Properties predicted by machine learning for materials that may not exist.

- YGa5Al2 intermetallic [P4/mmm]: ML-DFT (r2SCAN) wavelength of the reflectance dip 562 nm
- Nb3RuMo8 intermetallic [Immm]: ML-DFT (r2SCAN) wavelength of the reflectance dip 436 nm
- BaPd3Bi2 intermetallic [C2/m]: ML-DFT (r2SCAN) wavelength of the reflectance dip 490 nm
- ScNi2Al [P4/mmm]: ML-DFT (r2SCAN) wavelength of the reflectance dip 539 nm
- Nb4Pd2C (niobium palladium carbide) [Fd-3m]: ML-DFT (r2SCAN) wavelength of the reflectance dip 469 nm
- ScNi2Sb (scandium nickel antimonide) [P6_3/mmc]: ML-DFT (r2SCAN) wavelength of the reflectance dip 544 nm
- Mg8Se2W [Imm2]: ML-DFT (r2SCAN) wavelength of the reflectance dip 545 nm
- Pd6RhCu [I4/mmm]: ML-DFT (r2SCAN) wavelength of the reflectance dip 453 nm
- AlHf6Ge (aluminum hafnium germanide) [R-3m]: ML-DFT (r2SCAN) wavelength of the reflectance dip 516 nm
- Sr2Ir3In2 intermetallic [P6_3/mmc]: ML-DFT (r2SCAN) wavelength of the reflectance dip 481 nm
- SrPd2Ge2 (strontium palladium germanide) [P4/nmm]: ML-DFT (r2SCAN) wavelength of the reflectance dip 434 nm
- Sr2ScNi3As4 [P-4m2]: ML-DFT (r2SCAN) wavelength of the reflectance dip 581 nm
- LaScPd2 intermetallic [R-3m]: ML-DFT (r2SCAN) wavelength of the reflectance dip 441 nm
- BaNi4Bi12 [Im-3]: ML-r2SCAN+rVV10 wavelength of the reflectance dip 456 nm
- RuZn3 intermetallic [Cmcm]: ML-DFT (r2SCAN) wavelength of the reflectance dip 459 nm
- ZrCoTi [P4/nmm]: ML-DFT (r2SCAN) wavelength of the reflectance dip 516 nm
- Ag4Ga3IrLaMg2 [P-6m2]: ML-DFT (r2SCAN) wavelength of the reflectance dip 449 nm
- LaMoOP2 [P4/nmm]: ML-DFT (r2SCAN) wavelength of the reflectance dip 538 nm
- As4GaS9Sc5Ta4 [I4/m]: ML-r2SCAN+rVV10 wavelength of the reflectance dip 605 nm
- Ca2CdCo6P6 (calcium cadmium cobalt phosphide) [C2/m]: ML-DFT (r2SCAN) wavelength of the reflectance dip 519 nm
- Ta3Zn intermetallic [P-6m2]: ML-DFT (r2SCAN) wavelength of the reflectance dip 443 nm
- MgInAg3Pd2 intermetallic [C2]: ML-DFT (r2SCAN) wavelength of the reflectance dip 442 nm
- Sr2NiSi2 (strontium nickel silicide) [C2/m]: ML-DFT (r2SCAN) wavelength of the reflectance dip 528 nm
- SSc2Se [R3m]: ML-DFT (r2SCAN) wavelength of the reflectance dip 424 nm
- TiCoAl intermetallic [P-62m]: ML-DFT (r2SCAN) wavelength of the reflectance dip 504 nm
- Zn17Ga7Cu3SiIr3 [R3m]: ML-DFT (r2SCAN) wavelength of the reflectance dip 548 nm
- Sc4Zn [I4/mmm]: ML-DFT (r2SCAN) wavelength of the reflectance dip 505 nm
- N16Sb2Th12Y7 [P4/nmm]: ML-DFT (r2SCAN) wavelength of the reflectance dip 502 nm
- LaNiRuGa2 [I-4m2]: ML-DFT (r2SCAN) wavelength of the reflectance dip 467 nm
- La3Pd2Hf2N3 (lanthanum palladium hafnium nitride) [I4/mmm]: ML-DFT (r2SCAN) wavelength of the reflectance dip 520 nm
- Zr3ScPd2Pt2 intermetallic [Pmmm]: ML-DFT (r2SCAN) wavelength of the reflectance dip 402 nm
- AsSiV4Zn2 [P-6m2]: ML-DFT (r2SCAN) wavelength of the reflectance dip 515 nm